Estimates from a network trained on simulations for possibly hypothetical materials (not first-principles results):

With ML-DFT-r2SCAN, we obtain for Cu₃La₇ in P6₃mc, #186 a vibrational free energy (50 K) of 13 meV/atom.
Calculations on Ba₁₀S₃Sr₂Te₉ in C2/m, #12 with ML-r2SCAN+rVV10 yield a vibrational free energy (50 K) of 16 meV/atom.
Calculations on Au₃GeKS₄ in C2/c, #15 with ML-DFT-r2SCAN yield a vibrational free energy (50 K) of 30 meV/atom.
Calculations on GeK₂S₄Zn₂ in P2/c, #13 with ML-DFT-r2SCAN yield a vibrational free energy (50 K) of 30 meV/atom.
Calculations on FeO₈Pt₃Si₂ in Pmc2₁, #26 with ML-r2SCAN+U yield a vibrational free energy (50 K) of 79 meV/atom.
Calculations on cadmium telluride (CdTe) in P6₃mc, #186 with ML-r2SCAN+rVV10 yield a vibrational free energy (50 K) of 16 meV/atom.
With ML-DFT-r2SCAN, we obtain for MoRh in Fd3̄m, #227 a vibrational free energy (50 K) of 32 meV/atom.
Calculations on As₂Ba₂NiPt in C2/m, #12 with ML-r2SCAN+rVV10 yield a vibrational free energy (50 K) of 21 meV/atom.
With ML-DFT-r2SCAN, we obtain for CaCuO₇V₂ in C2, #5 a vibrational free energy (50 K) of 71 meV/atom.
With ML-DFT-r2SCAN, we obtain for BClO₃Sr₂ in Pnma, #62 a vibrational free energy (50 K) of 71 meV/atom.
With ML-r2SCAN+U, we obtain for Mn₂NbO₆P in Pnma, #62 a vibrational free energy (50 K) of 76 meV/atom.
Calculations on H₃N₂NaO₃Pb₂ in P2₁/m, #11 with ML-DFT-r2SCAN yield a vibrational free energy (50 K) of 131 meV/atom.
With ML-DFT-r2SCAN, we obtain for Mg₂N₄WZn in I4̄2m, #121 a vibrational free energy (50 K) of 76 meV/atom.
Calculations on AgF₁₁NaNp₂ in P1̄, #2 with ML-DFT-r2SCAN yield a vibrational free energy (50 K) of 41 meV/atom.
With ML-DFT-r2SCAN, we obtain for O₅SrTh₂ in C2, #5 a vibrational free energy (50 K) of 51 meV/atom.
With ML-DFT-r2SCAN, we obtain for Sb₂SeTe₂ in R3̄m, #166 a vibrational free energy (50 K) of 16 meV/atom.